# ML estimates (not calculations)

crystal & space group & system & method & remark & result \\
\hline
Na$_4$InO & F-43m, #216 & (100) slab & ML-r2SCAN & - & γ$_{surf}$ 0.3 J m-2 \\
VCoSi in contact with AlP (001) & - & - & ML-r2SCAN with HSE06 band edges & this method failed a lab check & barrier height Φ$_{Bn}$ 0.8 eV \\
SiO$_2$ (silica) & P3$_2$21, #154 & Si-site Al & ML-HSE06 & further charges may be stable & (0/1-) charge transition level above the VBM 1.3 eV \\
Ti$_2$In$_5$ in contact with GaSb (110) & - & - & ML-r2SCAN & - & interface energy per unit area 0.7 J m-2 \\
a-Al–La–Ca–O (21 at.% Al, 11.3 at.% La, 9.6 at.% Ca and 58.1 at.% O) & - & - & ML-r2SCAN & a learned potential made the glass & static relative permittivity 14 \\
Sr$_4$Nb$_2$WO$_{12}$ & R3m, #160 & - & ML-r2SCAN & - & valence-band hole effective mass 3 m0 \\
BaZrSiO$_5$ & C2/c, #15 & - & ML-r2SCAN+D4 & - & B$_0$ 116 GPa \\
junction between β-Al$_{0.75}$Ga$_{1.25}$O$_3$ and β-AlGaO$_3$ (substrate: β-Al$_{0.25}$Ga$_{1.75}$O$_3$(−201)) & - & - & an ML model of a dielectric-dependent hybrid+SOC & this method failed a lab check & electron barrier from β-Al$_{0.75}$Ga$_{1.25}$O$_3$ into β-AlGaO$_3$ 0.3 eV \\
CaPbBi$_2$Te$_5$ & P3m1, #156 & (0001) slab & ML-r2SCAN & - & γ$_{surf}$ 0.1 J m-2 \\
a-AgLaSb (atomic ratio Ag:La:Sb = 32:19:49) & - & - & ML-r2SCAN+rVV10 & a learned potential made the glass & mass density 7.3 g/cm^3 \\
AsO$_2$ (arsenic dioxide) & Pmc2$_1$, #26 & - & ML-r2SCAN & - & ε(0) 9 \\
Ti$_4$NbFe & C2/m, #12 & (111) slab & ML-r2SCAN & - & γ$_{surf}$ 2.2 J m-2 \\
WCr$_4$Fe & F-43m, #216 & - & ML-r2SCAN & - & formation enthalpy 0.3 eV/atom \\
NbRuGe & Ima2 & - & ML-r2SCAN & - & predicted band gap 0.0 eV \\
CaPd$_2$Pt$_3$ & P6/mmm, #191 & (10-13) slab & ML-r2SCAN & - & vacuum work function 4.5 eV \\
Nb$_2$RhIrGe$_2$ & Pm, #6 & - & ML-r2SCAN & - & predicted band gap 0.9 eV \\